Estimates for ideal, clean interfaces

- PdF4 (100)/SrCl2 (111) stack: surrogate r2SCAN+rVV10 work of separation 0.99 J/m^2